Predictions of a model fitted to DFT for real and hypothetical materials (not calculations).

At the ML-r²SCAN level, a (11-1)-oriented surface of monoclinic AuMg11Ba [C2/m, no. 12] shows a surface energy γ of 0.7 J/m^2. According to ML-r²SCAN, tetragonal CdZnSe2 [P4_2/mnm, no. 136] has a bulk modulus B0 of 52 GPa. At the ML-r²SCAN level, orthorhombic Sn2Ag3Mg [Cmcm, no. 63] shows a predicted band gap of 0.0 eV. At the ML-r²SCAN level, the (211) surface of Ir2NbSn [Fm-3m] shows a vacuum work function of 4.4 eV. At the ML-r²SCAN level, non-crystalline Si0.69Ta0.25Al0.06O1.767N0.218 (remark: a learned potential made the glass) shows a ΔEf of -2.7 eV per atom. According to ML-HSE, rhombohedral Lu5LaI6Br10Cl2 [R-3, no. 148] has a predicted band gap of 4.4 eV. At the ML-r²SCAN level, a (111)-oriented surface of tetragonal Rh2Ag3Cu4S10 [I4mm, no. 107] shows a surface energy γ of 0.5 J/m^2. According to ML-r²SCAN, a stack with a mixed oxide of ytterbium (75%) and silver (25%) between amorphous SiO2 and amorphous HfO2 (remark: a learned potential made the glass; this method failed a lab check; the HfO2 is largely crystalline) has a gate threshold voltage shift of -0.59 V. At the ML-r2SCAN+rVV10 level, a-Mn73Si27 (2.324 g/cc) (remark: a learned potential made the glass) shows a Young's modulus of elasticity of 150 GPa. According to ML-r2SCAN+rVV10, monolayer SnO in contact with NbS2 has an energy per unit area to separate the interface into unrelaxed slabs of 0.3 J/m^2. At the ML model of the study of a defect (r2SCAN+rVV10, against HSE06's band edges) level, F on Se's site in Cd7HgSe8 [F-43m] (remark: further charges may be stable) shows an energy of formation of the defect with the Fermi energy at the gap centre, in the growth limit that favours it of 0.8 eV. At the ML-r2SCAN+rVV10 level, alpha-tetraphosphorus trisulfide diiodide shows a CBM effective mass of 2.4 m₀. According to ML-r2SCAN+rVV10 with HSE06 band edges, AlB2-type YSi2 (10-10) on top of orthorhombic Bi2SiO5 (110) (remark: this method failed a lab check) has an n-type SBH of 0.8 eV. According to ML-r2SCAN+rVV10, triclinic Hf3P2S3 [P1, no. 1] has an elastic shear modulus of 53 GPa. At the ML-r²SCAN level, Sr2MgIr3Bi4 [P-4m2] shows a predicted band gap of 0.0 eV. According to ML-r2SCAN+rVV10 with HSE06 band edges, R-3m YOF(0001) on P21/c TaON(11-1) has a ΔEv (YOF relative to TaON) of -1.3 eV.